Estimates from a network trained on simulations for possibly hypothetical materials:

Formula  Theory  Remark  VBO (NaTa0.75Sb0.25O3 − AgTaO3) [eV]
NaTaxSb1−xO3 (x = 0.75)/AgTaO3 heterojunction on a (001) KTaO3 substrate  an ML model of a dielectric-dependent hybrid+SOC  this method failed a lab check  -0.83